# Values estimated by a neural network for real and hypothetical materials

compound; theory; remark; n-SBH [eV]
Tc(10-11) (P6₃/mmc)/TiO₂(010) (Pbca); ML-r2SCAN+rVV10 with HSE06 band edges; this method failed a lab check; 0.4
Cr₃C₂(001) (Pnma)/Al₂O₃(11-23) (R-3c); ML-r2SCAN+rVV10 with HSE06 band edges; this method failed a lab check; 3.9
Lu(10-10) (P6₃/mmc)/WO₃(001) (P4/nmm); ML-r2SCAN+rVV10 with HSE06 band edges; this method failed a lab check; -1.0
R-3m SrSn2As2(0001) on Pca21 Bi2MoO6(100); ML-r2SCAN+rVV10 with HSE06 band edges; this method failed a lab check; 0.0
HfSiS(001) (P4/nmm)/Mg₂GeO₄(110) (Fd-3m); ML-r2SCAN+rVV10 with HSE06 band edges; this method failed a lab check; 1.1
P4/mmm TiAlN2(001) [rock salt (100)] on Pm-3m BaZrO3(100); ML-r2SCAN+rVV10 with HSE06 band edges; this method failed a lab check; 0.2
ZrSiS(001) (P4/nmm)/KZnF₃(100) (Pm-3m); ML-r2SCAN+rVV10 with HSE06 band edges; this method failed a lab check; 3.1
Pd₂Si(0001) (P-62m)/TeO₂(110) (P4₁2₁2); ML-r2SCAN+rVV10 with HSE06 band edges; this method failed a lab check; 2.0
I4/mcm CuAl2(101) on Fm-3m NaCl(100); ML-r2SCAN+rVV10 with HSE06 band edges; this method failed a lab check; 2.8
YSi(001) (Cmcm)/Bi₂GeO₅(100) (Cmc2₁); ML-r2SCAN+rVV10 with HSE06 band edges; this method failed a lab check; 0.5
Ti₂InN(0001) (P6₃/mmc)/NaBr(100) (Fm-3m); ML-r2SCAN+rVV10 with HSE06 band edges; this method failed a lab check; 0.5
P-3m1 Ni2In3(0001) on P41212 TeO2(101); ML-r2SCAN+rVV10 with HSE06 band edges; this method failed a lab check; 1.5
P6/mmm ZrB2(0001) on R-3c InF3(0001); ML-r2SCAN+rVV10 with HSE06 band edges; this method failed a lab check; 0.1
CoGa(111) (Pm-3m)/GaSb(110) (F-43m); ML-r2SCAN+rVV10 with HSE06 band edges; this method failed a lab check; 0.4
Hf₂Ge(112) (I4/mcm)/Na₃AgO₂(110) (Ibam); ML-r2SCAN+rVV10 with HSE06 band edges; this method failed a lab check; 0.3
NbAs₂(001) (C2/m)/La₂O₂Te(103) (I4/mmm); ML-r2SCAN+rVV10 with HSE06 band edges; this method failed a lab check; 1.1